# Output of a DFT surrogate (not calculations)

* monoclinic KCu4AsS4 in #4, neutral arsenic vacancy, μ_As at the As-rich limit: ML-r²SCAN+rVV10 energy of formation 1.87 eV
* La2CrPt5 in C2, neutral Cr vacancy, Cr-rich: ML-r²SCAN energy of formation 0.84 eV